* CoNdSi2 [Immm]: ML-r²SCAN plasma frequency 3.0 eV
* Ag9Cd3Ga3Sc2 [R3m]: ML-r²SCAN bulk modulus 90 GPa